Surrogate-model predictions

Compound; Theory; Remark; W_sep [J/m2]
Nb(110)/RuB2(210); estimated r2SCAN+rVV10; this method has passed no lab check, and failed one on pairs that react; 4.55
orthorhombic NaAlF4(010) deposited on tetragonal CuAlS2(110); estimated r2SCAN+rVV10; -; 0.45